## Cl11La6Rb in C2/m, #12
ML-r2SCAN+rVV10 results
average electron effective mass: 2.59 m_e